These notes report only estimates from a machine-learned model of what the named methods would give, not calculations or measurements. Some random noise has been added.

We consider the vacancy-dopant cluster In2V in α-Ge after capturing the Ti interstitial, for which the ML-estimated DFT-HSE06 attachment energy (one extra neutral interstitial joining a neutral cluster, positive if bound) is 1.92 eV.
Checked the ML-estimated DFT-HSE06 total binding energy for a vacant site bordered by two In and one Sn in substitutional positions in diamond cubic silicon (Fd-3m) (remark: all defects neutral) and got 4.1 eV.
For the binding energy (positive if they attract) (between neutral defects) for Ga_{Ge}-Pd_{Ge} in zinc-blende SiGe (atomically ordered alloy), the ML-estimated DFT-HSE06 value is 0.0 eV.
Using ML-estimated DFT-HSE06, we find that the pair binding energy for neutral defects (isolated defects minus complex) for the Sc–Co complex (Sc$_{Si}$–Co$_{i}$) in diamond cubic silicon is 1.72 eV.
Modelling a vacancy decorated with two As and one N on adjacent substitutional sites in diamond cubic Si (Fd-3m) with ML-estimated DFT-HSE06, one finds that the total complex binding energy (summed formation energies of the neutral constituents minus that of the neutral cluster) is 5.8 eV.
For the pair binding energy (energy cost of separating the pair) for neutral pair from neutral constituents for a pair made of a Re atom occupying a Ge lattice site and a vanadium atom occupying a Ge lattice site in zinc-blende Si0.5Ge0.5 (ordered arrangement of the alloy atoms), the ML-estimated DFT-HSE06 value is 1.2 eV.
ML-estimated DFT-HSE06 puts the incremental binding energy (separate cluster and interstitial minus the combined complex, all neutral) for an extra Zr atom between lattice sites bound to a vacancy with one P on neighbouring lattice sites in Ge at 3.2 eV.
The table lists the ML-estimated DFT-HSE06 interstitial trapping energy for the defect in diamond cubic Si (Fd$\bar{3}$m) made by adding an extra N atom between lattice sites to the vacancy-centred Sn4V cluster (remark: all defects neutral) as 2.7 eV.
The ML-estimated DFT-HSE06 functional places the binding energy (positive if they attract) (between neutral defects) for a pair made of Ag incorporated on the Si sublattice and Fe incorporated on the Si sublattice (AgSi–FeSi) in zincblende Si0.5Ge0.5 (F-43m, #216, ordered alloy) at 0.74 eV.
The E$_b$ for neutral pair from neutral constituents (positive if bound) obtained with ML-estimated DFT-HSE06 for the Cd$_{Ge}$–Mn$_{i}$ center in zincblende Si$_{0.5}$Ge$_{0.5}$ (modeled as an ordered alloy) is 1.8 eV.
Note that the ML-estimated DFT-HSE06 binding energy (positive if they attract) (between neutral defects) for Si-site Na complexed with O in an interstitial position (Na_Si–O_i) in zincblende SiGe (modeled as an ordered alloy) is 1.19 eV.
ML-estimated DFT-HSE06 | the Ag$_{i}$–In$_{Si}$ center in zinc blende Si$_{0.5}$Ge$_{0.5}$ (F$\bar{4}$3m, cubic, ordered alloy structure) | pair binding energy for neutral pair from neutral constituents (positive = bound) | 1.3 eV
The ML-estimated DFT-HSE06 prediction for the binding energy (positive if they attract) (between neutral defects) of an Al substitutional adjacent to a Pd substitutional in diamond cubic elemental silicon is about 1.0 eV.
What does ML-estimated DFT-HSE06 give for the E_b for neutral defects (energy released on pairing) of a nearest-neighbor Na_Ge–Oᵢ pair in Ge? 1.6 eV.
Q: What is the ML-estimated DFT-HSE06 binding energy of the complex for neutral defects (positive = bound) for La on Ge's site next to interstitial Pt in diamond-cubic Ge (Fd-3m)? A: 2.1 eV.
If ML-estimated DFT-HSE06 is used for Ta at an interstitial site held at the vacancy-dopant cluster Ga4V in diamond cubic silicon, the resulting trapping energy (energy released when the neutral cluster binds one more neutral interstitial) is about 1.86 eV.
